Please note that all values here are machine-learned estimates of the indicated method's results, not actual calculations or measurements. Some random noise has been added.

The surrogate r2SCAN+rVV10 relaxed work of separation (cost per unit area of detaching the film, with the impurity on the more favourable face) for Rh(111) in contact with SiO2(111) (α-cristobalite structure) across an interface containing a sheet density of 5.7e14 C atoms per cm² (remark: this method failed a lab check: a work of adhesion's change between two substrates) is 0.7 J/m².
Next is V(110) deposited over 12.6 N atoms per square nanometre on Y2O3(110) (bixbyite structure) (remark: this method failed a lab check: a work of adhesion's change between two substrates), where surrogate r2SCAN+rVV10 puts the relaxed adhesion energy (work per area to split the interface, minimized over which surface keeps the impurity) at 1.5 J/m2.
Q: What is the surrogate r2SCAN+rVV10 work of separation (relaxed, with the impurity staying on whichever surface gives the lower energy) for Mg(0001) on W-ended CuAl2-type W2B(001) with 3.2e14 atoms/cm² of S trapped beneath the film (remark: this method has passed no lab check, and failed one on pairs that react)? A: about 1.87 J/m².
Going by surrogate r2SCAN, the work of separation for an interface holding C at 0.81 monolayer coverage between Pd(111) and spinel-type MgAl2O4(001) (remark: not checked against measurements) should be 0.2 J/m2.
The value we adopt for the surrogate r2SCAN+rVV10 relaxed work of separation (impurity left on the energetically preferred surface) of the Nb(110)/B-ended Ta2B(001) (CuAl2 structure) boundary decorated with Cl impurities at 1.2e15 cm⁻² (remark: this method has passed no lab check, and failed one on pairs that react) is 0.8 J/m².
This section concerns Pt(111) deposited over 0.87 ML of Mn on delafossite-type PdCoO2(01-12) (remark: this method has passed no lab check, and failed one on pairs that react), whose relaxed interfacial work of separation in surrogate r2SCAN+rVV10 is 3.3 J/m2.
Within the surrogate r2SCAN approximation, the relaxed film-substrate work of separation for Sn(100)/W-ended W2B(001) (CuAl2 structure) with 7.0e14 atoms/cm² of Zr between film and substrate (remark: not checked against measurements) takes the value about 2.5 J/m2.
This section concerns the Sn(100)-on-CoSi2(110) (fluorite structure) interface carrying 1/3 ML of Ti (remark: not checked against measurements), whose work of separation (relaxed separated slabs minus the joined interface, per unit area, with the impurity on its preferred side) in surrogate r2SCAN is about 1.50 J/m2.
Property: relaxed work of separation (cost per unit area of detaching the film, with the impurity on the more favourable face); system: Sb(0001)/KCl(001) (rock salt structure) with an amount of P equivalent to 2/3 ML between film and substrate (remark: this method failed a lab check: a work of adhesion's change between two substrates); surrogate r2SCAN+rVV10 value: 0.50 J/m².
The predicted relaxed interfacial work of separation for a film of Ni(001) on BiOCl(001) (matlockite structure) with F at a dose of 5.3e14 cm^-2 at the interface (remark: this method failed a lab check: a work of adhesion's change between two substrates), using surrogate r2SCAN+rVV10, is 0.7 J/m2.
With exchange and correlation described by surrogate r2SCAN+rVV10, the relaxed interfacial work of separation for the Cu(111)/B-ended aluminium diboride-type MgB2(10-14) junction incorporating Ti impurities at 1.9e14 cm⁻² (remark: this method has passed no lab check, and failed one on pairs that react) is about 2.44 J/m².
System: the Cu(001)/V2C(111) (ζ-Fe2N structure) stack with 0.57 ML of N between the layers (remark: this method has passed no lab check, and failed one on pairs that react); functional: surrogate r2SCAN+rVV10; separation energy per unit area (after relaxation, impurity kept on the side that minimizes the energy): 1.7 J/m².
Method: surrogate r2SCAN+rVV10; property: work of separation (relaxed separated slabs minus the joined interface, per unit area, with the impurity on its preferred side); structure: Bi(0001) on Fe2P-type Pd2Si(10-11) with F at 9.4 atoms per nm² between them (remark: this method has passed no lab check, and failed one on pairs that react); value: 0.6 J/m².
The film-substrate work of separation (including relaxation, with the impurity remaining on the surface where it is more stable) that surrogate r2SCAN+rVV10 assigns to cubic perovskite-type SrMoO3(110) coated with In(101), with a sheet density of 2.7e14 H atoms per cm² at the boundary (remark: this method has passed no lab check, and failed one on pairs that react) is 0.40 J/m2.
Q: What is the surrogate r2SCAN relaxed film-substrate work of separation for Al3Sc(111) deposited over C at 5.7 atoms per nm² on HfSi(210) (FeB structure) (remark: not checked against measurements)? A: 2.69 J/m².
As for Nb(110)/zircon-type HfSiO4(101) with 13.2 atoms of O per square nanometre between film and substrate (remark: not checked against measurements), the impurity-modified work of separation with surrogate r2SCAN comes out at 1.1 J/m².
When Sb(0001) on Ni2Si(100) (Co2Si structure) with 9.3 atoms/nm² of H where the two meet (remark: not checked against measurements) is treated with surrogate r2SCAN, the relaxed adhesion energy (work per area to split the interface, minimized over which surface keeps the impurity) is 0.2 J/m².
